Machine-learning estimates, not calculations

Crystal, Functional, Remark, W_sep [J/m^2]
V2C(010)/TiGe2(010) junction, estimated r2SCAN+rVV10, -, 3.48
Hf(10-10)/HfTe2(0001) junction, estimated r2SCAN+rVV10, -, 1.53
Nb(110)/DyH2(111) junction, estimated r2SCAN+rVV10, -, 2.3
Cu6Sn5(100)/Tc(0001) junction, estimated r2SCAN+rVV10, -, 3.14
Fe3Al2Si4(001)/GaGeTe(0001) junction, estimated r2SCAN+rVV10, this method failed a lab check: work of separation, 0.89
CaSe(100)/MgO(100) junction, estimated r2SCAN+rVV10, -, 0.4
LaPd3(100)/RhSi(100) junction, estimated r2SCAN+rVV10, -, 3.26
cubic GeTe(111)/IrF3(0001) junction, estimated r2SCAN+rVV10, -, 1.24
KCl(100)/CoO(100) junction, estimated r2SCAN+rVV10, -, 0.5
Nb3Sn(110)/ferroelectric orthorhombic HfO2(100) junction, estimated r2SCAN+rVV10, this method failed a lab check: work of separation, 2.23
V3Ge(100)/Ti(0001) junction, estimated r2SCAN+rVV10, -, 4.37
Cmcm YGe(001) on P4/nmm LaCuOSe(100), estimated r2SCAN+rVV10, this method failed a lab check: work of separation, 1.32
NbAs2(20-1)/TlBiS2(0001) junction, estimated r2SCAN+rVV10, this method failed a lab check: work of separation, 0.54
P63/mmc Mg(0001) on I4/mcm W2B(001), estimated r2SCAN+rVV10, -, 3.04
NiAl(110) on top of CaWO4(112), estimated r2SCAN+rVV10, this method failed a lab check: a work of adhesion's change between two substrates, 0.65
I4/mmm HfH2(101) on R-3m NaLuS2(10-14), estimated r2SCAN+rVV10, this method failed a lab check: work of separation, 0.72